Machine-learning estimates, not calculations

β-Ga2O3, complex of the Ta-on-Ga substitution and S on the O sublattice at nearest-neighbour separation; ML-predicted HSE06; binding energy at E_F = the conduction band's bottom -0.06 eV
ferroelectric orthorhombic HfO2, complex of substitutional Si on the Hf sublattice and W replacing a Hf atom; estimated HSE06; pair binding energy (Si_Hf(0) + W_Hf(+2) → Si_Hf–W_Hf(+2)) 0.74 eV
monoclinic ZrO2, S_O-N_i complex; ML-predicted HSE06 (remark: shallow levels aren't counted); E(+6/+5) − E_VBM 0.8 eV